These calculated values have been blurred a little, so none is exact

- diamond cubic silicon in Fd3̄m, Sb-vacancy complex (VSi–SbSi): approximate HSE06 hybrid DFT (remark: at or just beyond a band edge in HSE06) (2+/1+) defect level above the top of the valence band 0.07 eV
- HfO2 in Pca21, Mg on Hf's site next to Ti on Hf's site: approximate HSE06 hybrid DFT (2-/3-) defect level above the top of the valence band 3.96 eV
- wurtzite gallium(III) nitride, Zn–Mg complex (ZnGa–MgGa): approximate HSE06 hybrid DFT (1-/2-) defect level above the top of the valence band 1.02 eV
- boron nitride in F4̄3m, Si–S complex (SiB–SN): approximate HSE06 hybrid DFT (1+/0) defect level above the top of the valence band 4.64 eV
- cubic scandia, vacancy–Si complex (VO–SiSc): approximate HSE06 hybrid DFT (3+/2+) defect level above the top of the valence band 3.69 eV
- zinc-blende ZnS in F-43m, Al on Zn's site next to a vacancy of S: approximate HSE06 hybrid DFT (3+/1+) defect level above the top of the valence band 1.18 eV
- wurtzite ZnO in P63mc, Al on Zn's site next to N on O's site: approximate HSE06 hybrid DFT (1+/0) defect level above the top of the valence band 0.36 eV
- sapphire (aluminum oxide), Cu–Ca complex (Cuᵢ–Ca(Al)): approximate HSE06 hybrid DFT (1+/0) defect level above the top of the valence band 3.41 eV
- beta-Ga2O3 in C2/m, F on O's site next to Li on Ga's site: approximate HSE06 hybrid DFT (1+/0) defect level above the top of the valence band 0.97 eV
- zinc-blende CdTe in F-43m, vacancy of Cd next to a vacancy of Te: approximate HSE06 hybrid DFT (2+/0) defect level above the top of the valence band 0.57 eV
- w-aluminum nitride, Y–B complex (YAl–BAl): approximate HSE06 hybrid DFT (0/1-) defect level above the top of the valence band 5.69 eV
- carbon in Fd3̄m, H–Ge complex (Hᵢ–Ge(C)): approximate HSE06 hybrid DFT (remark: Ge_C–H_i(0) is lower with its parts further apart) (0/1-) defect level above the top of the valence band 3.69 eV
- cubic yttria, Zr–Al complex (ZrY–AlY): approximate HSE06 hybrid DFT (1+/0) defect level above the top of the valence band 5.16 eV
- monoclinic zirconium dioxide in P2₁/c, O–H complex (Oᵢ–Hᵢ): approximate HSE06 hybrid DFT (2+/1+) defect level above the top of the valence band 0.61 eV
- c-indium(III) oxide, Mo–Al complex (MoIn–AlIn): approximate HSE06 hybrid DFT (2+/1+) defect level above the top of the valence band 2.36 eV
- zinc-blende GaP in F-43m, Mg on Ga's site next to Mg on Ga's site: approximate HSE06 hybrid DFT (1-/2-) defect level above the top of the valence band 0.47 eV
- alpha-germanium, H–C complex (Hᵢ–C(Ge)): approximate HSE06 hybrid DFT (0/1-) defect level above the top of the valence band 0.88 eV
- beta-Si3N4 in P63/m, P on Si's site next to P on Si's site: approximate HSE06 hybrid DFT (remark: some electrons of P_Si–P_Si(-4) may be the host's own; P_Si–P_Si(-4) may not be converged; P_Si–P_Si(-6) may not be converged; some electrons of P_Si–P_Si(-6) may be the host's own) (4-/6-) defect level above the top of the valence band 5.69 eV
- 2H-MoS2 in P63/mmc, C on S's site next to a vacancy of S: approximate HSE06 hybrid DFT (1-/2-) defect level above the top of the valence band 1.51 eV
- hafnon (hafnium orthosilicate), Si–P complex (SiHf–PSi): approximate HSE06 hybrid DFT (remark: P_Si–Si_Hf(-4) may not be converged; the host may rearrange around P_Si–Si_Hf(-4)) (1-/4-) defect level above the top of the valence band 6.19 eV
- quartz (silicon dioxide) in P3₂21, K–Ga complex (Kᵢ–Ga(Si)): approximate HSE06 hybrid DFT (remark: the host may rearrange around Ga_Si–K_i(-2); some electrons of Ga_Si–K_i(-2) may be the host's own) (0/2-) defect level above the top of the valence band 6.71 eV
- ordered Hf₀.₅Zr₀.₅O₂ in Pc, Si–La complex (SiHf–LaHf), chemically ordered alloy: approximate HSE06 hybrid DFT (remark: the host may rearrange around La_Hf–Si_Hf(+1)) (1+/0) defect level above the top of the valence band 0.05 eV
- wurtzite BeO in P63mc, vacancy of O next to a vacancy of O: approximate HSE06 hybrid DFT (2+/1+) defect level above the top of the valence band 4.04 eV